# Predictions of a model fitted to DFT for possibly hypothetical materials

ZrGa/InAs(001) interface
functional: ML-DFT-r2SCAN
energy per unit interface area: -0.20 J m-2

MoAl5/Si(111) interface
functional: ML-DFT-r2SCAN
energy per unit interface area: 1.15 J m-2

Pd3P/GaSb(001) interface
functional: ML-DFT-r2SCAN
energy per unit interface area: 0.25 J m-2

Ti2Pd/ZnO(10-10) interface
functional: ML-DFT-r2SCAN
energy per unit interface area: -2.26 J m-2

Pt3In/Si(111) interface, with interfacial Pt
functional: ML-DFT-r2SCAN
energy per unit interface area: -1.14 J m-2

SrGe/4H-SiC(0001) interface
functional: ML-DFT-r2SCAN
energy per unit interface area: 1.92 J m-2

TiTe/Ge(001) interface
functional: ML-DFT-r2SCAN
energy per unit interface area: 0.42 J m-2

TaPt2/CdSe(000-1) interface
functional: ML-DFT-r2SCAN
energy per unit interface area: 1.22 J m-2

Ni2In/Ge(001) interface
functional: ML-DFT-r2SCAN
energy per unit interface area: 0.09 J m-2

V3Si on β-Ga2O3(100)
functional: ML-DFT-r2SCAN
energy per unit interface area: -0.08 J m-2

Zr5Si3/InP(110) interface
functional: ML-DFT-r2SCAN
energy per unit interface area: -0.07 J m-2

Ta5Si3/BAs(001) interface
functional: ML-DFT-r2SCAN
energy per unit interface area: 1.59 J m-2

NiSi/InP(001) interface
functional: ML-DFT-r2SCAN
energy per unit interface area: 1.19 J m-2

TaTe2/4H-SiC(0001) interface
functional: ML-DFT-r2SCAN
energy per unit interface area: 1.73 J m-2

Ru2Si/c-BN(001) interface
functional: ML-DFT-r2SCAN
energy per unit interface area: 4.30 J m-2

V3Sn/GaN(000-1) interface
functional: ML-DFT-r2SCAN
energy per unit interface area: 0.60 J m-2

RuGa/ZnO(10-10) interface
functional: ML-DFT-r2SCAN
energy per unit interface area: 1.27 J m-2

Ta3B4/ZnSe(001) interface
functional: ML-DFT-r2SCAN
energy per unit interface area: 1.65 J m-2

Ru2Si/c-BN(110) interface
functional: ML-DFT-r2SCAN
energy per unit interface area: 3.84 J m-2

Fe3Si/AlN(10-10) interface
functional: ML-DFT-r2SCAN
energy per unit interface area: 3.16 J m-2

WSi2/AlP(110) interface
functional: ML-DFT-r2SCAN
energy per unit interface area: 2.02 J m-2

EuSi2/InP(110) interface
functional: ML-DFT-r2SCAN
energy per unit interface area: -0.16 J m-2

Y3Au2/Si(111) interface
functional: ML-DFT-r2SCAN
energy per unit interface area: -0.26 J m-2